RaBe2AlBO6 (space group P1) by ML-DFT-r2SCAN => reflectivity below the band gap 0.075
Ca4P2O9 (space group No. 165) by ML-DFT-HSE06 => reflectivity below the band gap 0.0654
Sr2Mn2O4S (space group Pnma) by ML-DFT-HSE06 => reflectivity below the band gap 0.119
SrY3TiAlSO8 (space group Cc) by ML-DFT-HSE06 => reflectivity below the band gap 0.115
Li2CdO2 (space group No. 36) by ML-DFT-HSE06 => reflectivity below the band gap 0.095
Ba2MgW3O12 (space group No. 166) by ML-DFT-HSE06 => reflectivity below the band gap 0.115
CsYMo2O8 (space group No. 13) by ML-DFT-r2SCAN => reflectivity below the band gap 0.086
LaSc(PrO3)2 (space group No. 148) by ML-DFT-r2SCAN => reflectivity below the band gap 0.127
FeWNbO6 (space group P42nm) by ML-r²SCAN+U and HSE06 => reflectivity below the band gap 0.175
Nb3Sb(AsO4)6 (space group No. 146) by ML-DFT-r2SCAN => reflectivity below the band gap 0.097
Mg4MnTe5 (space group No. 82) by ML-DFT-HSE06 => reflectivity below the band gap 0.151
CaBiCuSe3 (space group P21/m) by ML-r²SCAN+rVV10 and HSE06 => reflectivity below the band gap 0.245
CsHoHgTe3 (space group No. 63) by ML-r²SCAN and r²SCAN+rVV10 => reflectivity below the band gap 0.204
Cd2ZrO4 (space group C2/m) by ML-DFT-r2SCAN => reflectivity below the band gap 0.123
Mg2ZrO4 (space group No. 12) by ML-DFT-r2SCAN => reflectivity below the band gap 0.082
Na4YbSi2Te6 (space group C2/m) by ML-DFT-r2SCAN => reflectivity below the band gap 0.180
Ba4PtHf2O10 (space group Cmce) by ML-DFT-r2SCAN => reflectivity below the band gap 0.124
HgZnO2 (space group No. 26) by ML-DFT-HSE06 => reflectivity below the band gap 0.141
cesium tetragermanate (space group No. 176) by ML-DFT-HSE06 => reflectivity below the band gap 0.074
EuCrSi4O10 (space group No. 130) by ML-r²SCAN+U and HSE06 => reflectivity below the band gap 0.0554
Mg3Al2S6 (space group No. 146) by ML-DFT-r2SCAN => reflectivity below the band gap 0.110
Sr3MgHf4O12 (space group No. 6) by ML-DFT-r2SCAN => reflectivity below the band gap 0.113
V9Po4I11O16F3 (space group No. 12) by ML-r²SCAN+U and HSE06 => reflectivity below the band gap 0.175
Rb2BaPu3O12 (space group P-1) by ML-DFT-HSE06 => reflectivity below the band gap 0.100
nickel pyroarsenate (space group No. 12) by ML-DFT-HSE06 => reflectivity below the band gap 0.090
Zn2MnF6 (space group R3) by ML-DFT-HSE06 => reflectivity below the band gap 0.0380
Ba2TaN3 (space group No. 15) by ML-DFT-r2SCAN => reflectivity below the band gap 0.164
HfZr3AlCo4Sb3 (space group No. 9) by ML-DFT-HSE06 => reflectivity below the band gap 0.372
SrCo2O4 (space group Pnma) by ML-DFT-HSE06 => reflectivity below the band gap 0.166
AgCd2AlS4 (space group No. 82) by ML-DFT-r2SCAN => reflectivity below the band gap 0.160
CuIrF6 (space group No. 2) by ML-DFT-r2SCAN => reflectivity below the band gap 0.109
Mg2ZnO4 (space group No. 141) by ML-DFT-r2SCAN => reflectivity below the band gap 0.090